a-SiO2/(V,Ba)O_x/a-HfO2 (V:Ba = 75:25 in the interlayer) by ML-r²SCAN (remark: a learned potential made the glass; this method failed a lab check; the HfO2 is largely crystalline) => V_th shift -0.594 V
a-SiO2/a-HfO2 interface with La–Zr oxide interlayer (cation ratio 50:50, total cation dose 10.9×10¹⁴ cm⁻²) by ML-r²SCAN (remark: a learned potential made the glass; this method failed a lab check; the HfO2 is largely crystalline) => V_th shift -0.400 V
a-SiO2/(V,Ce)O_x/a-HfO2 (V:Ce = 75:25 in the interlayer) by ML-r²SCAN (remark: a learned potential made the glass; this method failed a lab check; the HfO2 is largely crystalline) => V_th shift -0.356 V
a-SiO2/(Ce,Ti)O_x/a-HfO2 (Ce:Ti = 75:25 in the interlayer) by ML-r²SCAN (remark: a learned potential made the glass; this method failed a lab check; the HfO2 is largely crystalline) => V_th shift -0.449 V
a-SiO2/(Nb,Tm)O_x/a-HfO2 (Nb:Tm = 50:50 in the interlayer) by ML-r²SCAN (remark: a learned potential made the glass; this method failed a lab check; the HfO2 is largely crystalline) => V_th shift -0.078 V
amorphous SiO2/HfO2 with a dipole layer of Ra oxide by ML-r²SCAN (remark: a learned potential made the glass; this method failed a lab check; the HfO2 is largely crystalline) => V_th shift -1.120 V
a-SiO2/(Pm,Zr)O_x/a-HfO2 (Pm:Zr = 75:25 in the interlayer) by ML-r²SCAN (remark: a learned potential made the glass; this method failed a lab check; the HfO2 is largely crystalline) => V_th shift -0.441 V
amorphous SiO2/HfO2 with an oxide layer of 50% In and 50% Sr by ML-r²SCAN (remark: a learned potential made the glass; this method failed a lab check; the HfO2 is largely crystalline) => V_th shift -0.776 V